Surrogate-model predictions for possibly hypothetical materials.

ML-r2SCAN run on tetragonal ZnRu₄Sn₆ (No. 121) finished: ε″ (interband, 1 eV) = 20.4